Learned estimates of DFT results for materials that may not exist (not calculations):

[ML-r2SCAN+rVV10] ordered Ca0.5Sr0.5Sb (Cmcm), (0 1 0)-oriented surface: work function = 2.36 eV
[ML-r²SCAN] Hf4ZnAl3 (R-3m), (11-23)-oriented surface: work function = 3.94 eV
[ML-r2SCAN+rVV10] Ca3ZnIn (Cmcm), (041) surface: work function = 2.95 eV
[ML-r²SCAN] La4CoSn2 (I-42d), (1 0 2)-oriented surface: work function = 3.03 eV
[ML-r²SCAN] NbMoPt4 (Pmmm), (0 0 1)-oriented surface: work function = 5.33 eV
[ML-r²SCAN] IrPtP4 (P2_1/c), (1 1 1)-oriented surface: work function = 5.12 eV
[ML-r²SCAN] NbV3Mo6 (P-1), (0 1 0)-oriented surface: work function = 4.57 eV
[ML-r2SCAN+rVV10] CaSc2O2 (R-3m), (10-17)-oriented surface: work function = 2.88 eV
[ML-r²SCAN] ZrAsTe (Immm), (010) surface: work function = 4.99 eV
[ML-r²SCAN] YCu2 (P6/mmm), (10-11)-oriented surface: work function = 3.45 eV
[ML-r2SCAN+rVV10] AgSn2Se3 (P-3m1), (10-11)-oriented surface: work function = 4.71 eV
[ML-r²SCAN] ordered FeGa0.5Al0.5 (Fm-3m), (2 1 1)-oriented surface: work function = 4.34 eV